two-layer Zr2PS2; ML-r²SCAN+rVV10 (remark: this method failed a lab check); work of separation: 0.327 J m-2
two-layer ZrSeO3(H2O); ML-r²SCAN+rVV10 (remark: this method failed a lab check); work of separation: 0.388 J m-2
two-layer VSe; ML-r²SCAN+rVV10 (remark: this method failed a lab check); work of separation: 0.378 J m-2
two-layer KF(H2O)2; ML-r²SCAN+rVV10 (remark: this method failed a lab check); work of separation: 0.563 J m-2
bilayer PdSe3; ML-r²SCAN+rVV10 (remark: this method failed a lab check); work of separation: 0.434 J m-2
two-layer ThSiTe; ML-r²SCAN+rVV10 (remark: this method failed a lab check); work of separation: 0.360 J m-2
two-layer AlNH3F3; ML-r²SCAN+rVV10 (remark: this method failed a lab check); work of separation: 0.575 J m-2
bilayer HfTiSe4; ML-r²SCAN+rVV10 (remark: this method failed a lab check); work of separation: 0.306 J m-2
bilayer NbMoS4; ML-r²SCAN+rVV10 (remark: this method failed a lab check); work of separation: 0.379 J m-2
two-layer CuTe2Br; ML-r²SCAN+rVV10 (remark: this method failed a lab check); work of separation: 0.314 J m-2
two-layer CuI; ML-r²SCAN+rVV10 (remark: this method failed a lab check); work of separation: 0.255 J m-2
two-layer TaOBr2; ML-r²SCAN+rVV10 (remark: this method failed a lab check); work of separation: 0.234 J m-2
two-layer VSiTe3; ML-r²SCAN+rVV10 (remark: this method failed a lab check); work of separation: 0.290 J m-2
two-layer V2NiSe4; ML-r²SCAN+rVV10 (remark: this method failed a lab check); work of separation: 0.375 J m-2
bilayer PtI2; ML-r²SCAN+rVV10 (remark: this method failed a lab check); work of separation: 0.313 J m-2
bilayer Ce3HfBr7; ML-r²SCAN+rVV10 (remark: this method failed a lab check); work of separation: 0.229 J m-2
two-layer NbIrSe4; ML-r²SCAN+rVV10 (remark: this method failed a lab check); work of separation: 0.352 J m-2
two-layer CaHCl; ML-r²SCAN+rVV10 (remark: this method failed a lab check); work of separation: 0.363 J m-2
two-layer SrB2Se6; ML-r²SCAN+rVV10 (remark: this method failed a lab check); work of separation: 0.353 J m-2
two-layer CuC4Ru2H4Cl2; ML-r²SCAN+rVV10 (remark: this method failed a lab check); work of separation: 0.304 J m-2
two-layer Li2SO3; ML-r²SCAN+rVV10 (remark: this method failed a lab check); work of separation: 0.253 J m-2
two-layer CoC2N2S2; ML-r²SCAN+rVV10 (remark: this method failed a lab check); work of separation: 0.219 J m-2
two-layer PbSe2; ML-r²SCAN+rVV10 (remark: this method failed a lab check); work of separation: 0.336 J m-2
two-layer ZrBr2; ML-r²SCAN+rVV10 (remark: this method failed a lab check); work of separation: 0.250 J m-2